Predictions of a model fitted to DFT for materials that may not exist

Y5Ga4 (C2/m); ML-DFT-r2SCAN; resistivity times mean free path along best axis: 25.2 ×10⁻¹⁶ Ω m²